Output of a DFT surrogate for real and hypothetical materials (not first-principles results)

Task: estimate the ML model of a learned potential result for Si₀.₆₄Al₀.₂₉Sr₀.₀₇O₁.₂₉₈N₀.₃₂₅ glass.
Answer: dens. 2.74 g/cc

Task: estimate the ML model of a learned potential result for a-Mg0.65Si0.24Al0.11O1.295.
Answer: dens. 2.82 g/cc